Estimates, from a fitted model

For each compound: ML-estimated highest phonon frequency [cm-1]; ML-estimated volume per atom [Å³]; ML-estimated formation enthalpy [eV atom⁻¹]; ML-estimated characteristic Debye temperature [K]; ML-estimated room-temperature thermal conductivity [W/(cm K)]
TaGe3 = 247, 16.72, -0.22, 390, 0.18
FeAsS3 = 422, 20.1, -0.36, 260, 0.031
Lu0.96Sc0.04H1.96N0.02 = 1263, 10.67, -0.73, 380, 0.42
Si2H4C3 = 2747, 11.07, -0.15, 480, 0.13
Yb0.3Y0.7N (Fm-3m) = 485, 14.15, -1.90, 510, 0.066
Tl2PdI6 = 193, 37.2, -0.40, 99, 0.0057
OAlB4 = 1109, 8.12, -0.92, 1100, 0.30
MnTl6Cl8 = 184, 29.4, -1.17, 130, 0.0041